Output of a DFT surrogate for materials that may not exist (not simulated directly).

Formula, Symmetry, System, Functional, Surface energy per unit area [J/m2]
BaMoO4, P213, (210) surface, ML-PBEsol, 0.41